Surrogate-model predictions

Formula  Functional  Remark  Work of separation [J m⁻²]
Sr (111) coating on baddeleyite-type ZrO2 (−111)  ML-predicted r²SCAN+rVV10  this method failed a lab check: a work of adhesion's change between two substrates  1
film of cubic ZrRu (100) on hexagonal Nb2AlC (0001)  ML-predicted r²SCAN+rVV10  -  5.4
film of tetragonal CuAlS2 (110) on half-Heusler TaRuSb (110)  ML-predicted r²SCAN+rVV10  -  1.5
film of cubic SrS (100) on orthorhombic CaNb2O4 (100)  ML-predicted r²SCAN+rVV10  -  0.7